Estimated by a model fitted to DFT

P4/nmm PaAs2(001) on I-42d ZnSiAs2(100); surrogate r²SCAN+rVV10 (remark: this method failed a lab check: work of separation); work of separation W_sep: 0.7 J m⁻²
In (110) grown on SmRh (110); surrogate r²SCAN+rVV10; work of separation W_sep: 1.9 J m⁻²
Pt2Ge (10-10) grown on NbB (010); surrogate r²SCAN+rVV10; work of separation W_sep: 4.7 J m⁻²
MnPt (110) grown on TlSe (100); surrogate r²SCAN+rVV10 (remark: this method failed a lab check: work of separation); work of separation W_sep: 1.6 J m⁻²
Au (110) grown on Pm (0001); surrogate r²SCAN+rVV10; work of separation W_sep: 3.3 J m⁻²
Cu (111) grown on BaF2 (111); surrogate r²SCAN+rVV10 (remark: this method failed a lab check: work of separation); work of separation W_sep: 0.5 J m⁻²
interface between Os (0001) and Zr-terminated SrZrO3 (101); surrogate r²SCAN+rVV10 (remark: this method failed a lab check: a work of adhesion's change between two substrates); work of separation W_sep: 1.6 J m⁻²
Fm-3m CaF2(110) on P21/c LaTaO4(001); surrogate r²SCAN+rVV10; work of separation W_sep: 1.5 J m⁻²
fcc Co (100) grown on NiS (02-21); surrogate r²SCAN+rVV10; work of separation W_sep: 2.7 J m⁻²
InGaP2 (100) [zincblende (110)] grown on InGaSb2 (100) [zincblende (110)]; surrogate r²SCAN+rVV10; work of separation W_sep: 0.7 J m⁻²
TiW (100) [bcc (100)] grown on K (110); surrogate r²SCAN+rVV10; work of separation W_sep: 0.8 J m⁻²
Pm-3n W(100) on Fm-3m LiCl(100); surrogate r²SCAN+rVV10 (remark: this method failed a lab check: work of separation); work of separation W_sep: 0.9 J m⁻²
Li2Te (110) grown on ZnGeAs2 (110); surrogate r²SCAN+rVV10; work of separation W_sep: 0.6 J m⁻²
Cs2GeF6 (110) grown on K2Se (110); surrogate r²SCAN+rVV10; work of separation W_sep: 0.2 J m⁻²
Mo3Ge (111) grown on V2O5 (001); surrogate r²SCAN+rVV10 (remark: this method failed a lab check: work of separation); work of separation W_sep: 3 J m⁻²
HfRu (110) grown on ZnAl2O4 (110); surrogate r²SCAN+rVV10 (remark: this method failed a lab check: work of separation); work of separation W_sep: 2.3 J m⁻²
Ta2GaC (0001) grown on Nb2B3 (010); surrogate r²SCAN+rVV10; work of separation W_sep: 4.7 J m⁻²
FePd (001) grown on SmRh (110); surrogate r²SCAN+rVV10; work of separation W_sep: 3.3 J m⁻²
TaN (10-10) [P-62m] grown on Ta2Si (112); surrogate r²SCAN+rVV10; work of separation W_sep: 5.5 J m⁻²
TaRu (110) grown on Y3Ge5 (010); surrogate r²SCAN+rVV10; work of separation W_sep: 3 J m⁻²
CuCl (100) grown on AlGa3N4 (010) [wurtzite (11-20)]; surrogate r²SCAN+rVV10; work of separation W_sep: 1.3 J m⁻²
Ir (111) grown on TmOI (001); surrogate r²SCAN+rVV10 (remark: this method failed a lab check: work of separation); work of separation W_sep: 0.6 J m⁻²
Fm-3m Rh(111) on P-3m1 Co2AlSi2(0001); surrogate r²SCAN+rVV10; work of separation W_sep: 4.6 J m⁻²
Pd3B (010) grown on Pd2Si (0001); surrogate r²SCAN+rVV10; work of separation W_sep: 3 J m⁻²
MnSb (10-10) grown on monoclinic Ga2O3 (100); surrogate r²SCAN+rVV10 (remark: this method failed a lab check: work of separation); work of separation W_sep: 0.3 J m⁻²
I4/mmm SrGa4(101) on F-43m ScNiSb(110); surrogate r²SCAN+rVV10 (remark: this method failed a lab check: work of separation); work of separation W_sep: 1.8 J m⁻²
tetragonal BaTiO3 (100) grown on CdCN2 (01-12); surrogate r²SCAN+rVV10; work of separation W_sep: 0.7 J m⁻²
CaO2 (001) grown on SiO2 (101) [I-42d]; surrogate r²SCAN+rVV10; work of separation W_sep: 0.7 J m⁻²
SrMg2As2 (10-11) grown on PbTe (111); surrogate r²SCAN+rVV10; work of separation W_sep: 0.6 J m⁻²
CoAl (100) grown on AuSn (10-11); surrogate r²SCAN+rVV10; work of separation W_sep: 3.8 J m⁻²
Zr (10-11) grown on HfC (100); surrogate r²SCAN+rVV10; work of separation W_sep: 3.2 J m⁻²
Sr3SnO (100) grown on Ba3GeO (010); surrogate r²SCAN+rVV10 (remark: this method failed a lab check: work of separation); work of separation W_sep: 1 J m⁻²